Estimates for ideal, clean interfaces

When a Ta(110)/LiNbO3(11−20) stack is calculated with ML-r2SCAN+rVV10 (remark: this method failed a lab check: a work of adhesion's change between two substrates), the work of separation W_sep is 2.63 J m⁻².
We ran ML-r2SCAN+rVV10 on a CuPd(110)/Nb-terminated NbB2(0001) stack (remark: this method has passed no lab check, and failed one on pairs that react) and found that its work of separation W_sep is 4.76 J m⁻².
When a film of Ag(111) on InOF(100) is calculated with ML-r2SCAN+rVV10 (remark: this method failed a lab check: work of separation), the work of separation W_sep is 1.11 J m⁻².
We ran ML-r2SCAN+rVV10 on Fm-3m TiC(100) on P21/c LaTaO4(100) (remark: this method failed a lab check: work of separation) and found that its work of separation W_sep is 0.79 J m⁻².
We ran ML-r2SCAN+rVV10 on P-3m1 Li2CeP2(10-11) on P-3m1 La2O2S(01-11) and found that its work of separation W_sep is 1.3 J m⁻².
When a Ni(001)/MgSiN2(100) stack is calculated with ML-r2SCAN+rVV10 (remark: this method failed its lab check), the work of separation W_sep is 2.62 J m⁻².
When a film of KMgF3(100) on Cu2MgSiS4(010) is calculated with ML-r2SCAN+rVV10, the work of separation W_sep is 0.31 J m⁻².
When a film of TiAlN2(001) [rock salt (100)] on TiH2(112) is calculated with ML-r2SCAN+rVV10, the work of separation W_sep is 2.29 J m⁻².
We ran ML-r2SCAN+rVV10 on a film of ZrTe(10-11) on HoTl(110) and found that its work of separation W_sep is 2.15 J m⁻².
We ran ML-r2SCAN+rVV10 on a film of Nb3Te4(10-10) on CuInSe2(103) (remark: this method failed a lab check: work of separation) and found that its work of separation W_sep is 1.08 J m⁻².
We ran ML-r2SCAN+rVV10 on a film of FeCo(110) on BaBiO3(111) (remark: this method failed a lab check: work of separation) and found that its work of separation W_sep is 2.81 J m⁻².
We ran ML-r2SCAN+rVV10 on a film of Pd5B2(201) on IrO2(100) and found that its work of separation W_sep is 2.48 J m⁻².